formula	functional	remark	result
film of tetragonal HgCdTe2(100) [zincblende (110)] on tetragonal Cu2HgGeS4(103)	ML-r2SCAN+rVV10 with HSE06 band edges	-	valence-band edge of HgCdTe2 above that of Cu2HgGeS4 0.23 eV
film of cubic SrCl2(111) on rhombohedral RbHoSe2(0001), coincidence cell 2	ML-r2SCAN+rVV10 with HSE06 band edges	4f levels left out	valence-band edge of SrCl2 above that of RbHoSe2 -5.96 eV
film of orthorhombic CrSBr(001) on orthorhombic CsPbBr3(010)	ML-r2SCAN+rVV10 with HSE06 band edges	-	valence-band edge of CrSBr above that of CsPbBr3 -1.37 eV
film of tetragonal CuAlS2(110) on rutile-type CoF2(100)	ML-r2SCAN+rVV10 with HSE06 band edges	-	valence-band edge of CuAlS2 above that of CoF2 2.00 eV
Cmcm InVO4(010) on P42/mmc PtS(101)	ML-r2SCAN+rVV10 with HSE06 band edges	-	valence-band edge of InVO4 above that of PtS -2.72 eV
film of tetragonal AlInP2(100) [zincblende (110)] on trigonal CaSb2O6(10-12)	ML-r2SCAN+rVV10 with HSE06 band edges	-	valence-band edge of AlInP2 above that of CaSb2O6 3.39 eV
film of trigonal CaMg2Bi2(10-11) on monoclinic TaON(11-1)	ML-r2SCAN+rVV10 with HSE06 band edges	-	valence-band edge of CaMg2Bi2 above that of TaON 3.33 eV
film of orthorhombic LaLuO3(100) on tetragonal CuInS2(101)	ML-r2SCAN+rVV10 with HSE06 band edges	-	valence-band edge of LaLuO3 above that of CuInS2 -2.00 eV
film of orthorhombic SrZrO3(001) on cubic CdS(110)	ML-r2SCAN+rVV10 with HSE06 band edges	-	valence-band edge of SrZrO3 above that of CdS -1.41 eV
film of rhombohedral Ga3PO7(11-20) on trigonal La2O3(0001)	ML-r2SCAN+rVV10 with HSE06 band edges	-	valence-band edge of Ga3PO7 above that of La2O3 -1.19 eV
film of chalcopyrite CuInTe2(110) on orthorhombic perovskite BaTiO3(010)	ML-r2SCAN+rVV10 with HSE06 band edges	-	valence-band edge of CuInTe2 above that of BaTiO3 3.00 eV
film of rhombohedral AlF3(10-11) on cubic Ge(100)	ML-r2SCAN+rVV10 with HSE06 band edges	-	valence-band edge of AlF3 above that of Ge -7.25 eV